Approximate values from a learned model for materials that may not exist (not calculations).

Ca2Y6Cu3IrO16 in C2 / ML-HSE06 / estimated band gap: 1.84 eV
monoclinic Rb2WTe2O10 in C2/m, no. 12 / ML-HSE06 / estimated band gap: 3.68 eV
trigonal KTlAu2Mo2 in P-3m1, no. 164 / ML-HSE06 / estimated band gap: 0.00 eV
tetragonal Sr13TiSb6As4 in I4/mmm, no. 139 / ML-HSE06 / estimated band gap: 1.01 eV
Li3Ac3SnF16 in P-4 / ML-G0W0 with spin-orbit coupling / estimated band gap: 10.05 eV
triclinic WB15P64 in P1, no. 1 / ML-HSE06 / estimated band gap: 0.93 eV
InSn4PbSe7 in P-43m / ML-HSE06 / estimated band gap: 0.00 eV
CaLaGa3OS6 in P21 / ML-HSE06 / estimated band gap: 3.72 eV
Ba2MgAs2 in Ibam / an ML model of an optimally tuned hybrid with spin-orbit coupling / estimated band gap: 1.56 eV
triclinic Gd12Al17Ge3O45N3 in P1, no. 1 / ML-HSE06 / estimated band gap: 4.40 eV
monoclinic ordered In0.5Ga0.5Te in P21/c, no. 14 / ML-G0W0 with spin-orbit coupling / estimated band gap: 1.22 eV
TaNb3B4O16 in P-4m2 / ML-HSE06 / estimated band gap: 4.08 eV
triclinic Ca16Zr15TeO48 in P-1, no. 2 / ML-HSE06 / estimated band gap: 3.39 eV
monoclinic PbSbSSeI in Pc, no. 7 / ML-HSE06 / estimated band gap: 1.74 eV
hexagonal CuIn2AlO5 in P-6m2, no. 187 / ML-HSE06 / estimated band gap: 1.83 eV
monoclinic Cu2SnPS4F in P21, no. 4 / ML-HSE06 / estimated band gap: 2.16 eV